Estimates, from a fitted model

For each compound: ML-estimated band gap [eV]; ML-estimated Young's modulus [gigapascals]; ML-estimated melting point [K]
CdCeAgS3 (Pnma) is 2.0 59 1401
Cs2KFeCl6 is 2.2 22.1 817
Nd2CoBiO6 (P21/c) is 1.4 153 1825
Mn3AsSe4Cl is 2.0 41.6 1094
Lu(BiS2)3 is 1.0 57 1264
Li3CrP2 is 0.56 82 1252
SnSe0.16S0.84 is 1.0 49.5 1044
Er2Be3Sn3P8 is 1.1 101 1339